Machine-learning estimates, not calculations

alpha-SnO in P4/nmm, W on Sn's site next to interstitial O by estimated DFT-HSE06 (remark: shallow levels aren't counted) -> (2+/0) charge transition level above the VBM 0.09 eV
beta-gallia in C2/m, defect pair of Mg on the Ga site and Te on the O site by estimated DFT-HSE06 (remark: shallow levels aren't counted) -> (1+/1−) charge transition level above the VBM 2.16 eV
ferroelectric orthorhombic hafnium dioxide, defect pair of Lu on the Hf site and N on the O site by ML-predicted DFT-HSE06 (remark: shallow levels aren't counted) -> (1+/0) charge transition level above the VBM 1.97 eV
α-aluminium oxide in R-3c, defect pair of Si on the Al site and Si on the O site by ML-DFT-HSE06 (remark: shallow levels aren't counted) -> (1+/0) charge transition level above the VBM 3.73 eV
w-aluminum nitride, defect pair of K on the Al site and a N vacancy by ML-DFT-HSE06 (remark: shallow levels aren't counted) -> (1+/0) charge transition level above the VBM 1.94 eV
rock-salt magnesia, defect pair of Al on the Mg site and a N interstitial defect by ML-DFT-HSE06 (remark: shallow levels aren't counted) -> (4+/3+) charge transition level above the VBM 0.14 eV
HZO (HfZrO4) in Pc, defect pair of In on the Hf site and a H interstitial defect, an ordered alloy by ML-DFT-HSE06 (remark: shallow levels aren't counted) -> (1+/0) charge transition level above the VBM 0.45 eV
alpha-quartz silicon dioxide, defect pair of Zn on the Si site and an O vacancy by estimated DFT-HSE06 (remark: shallow levels aren't counted) -> (2+/1+) charge transition level above the VBM 0.19 eV
beta-Si3N4 in P63/m, Al on Si's site next to In on Si's site by ML-predicted DFT-HSE06 (remark: shallow levels aren't counted) -> acceptor ionization energy (0/1−) 0.61 eV
A-lanthanum(III) oxide, defect pair of C on the La site and C on the La site by ML-estimated DFT-HSE06 (remark: shallow levels aren't counted) -> (5+/4+) charge transition level above the VBM 0.12 eV
wurtzite zinc(II) oxide, defect pair of Al on the Zn site and Ti on the Zn site by estimated DFT-HSE06 (remark: shallow levels aren't counted) -> (3+/2+) charge transition level above the VBM 1.89 eV
zinc telluride (ZnTe) in F-43m, defect pair of Na on the Zn site and P on the Zn site by ML-DFT-HSE06 (remark: shallow levels aren't counted) -> (0/2−) charge transition level above the VBM 1.53 eV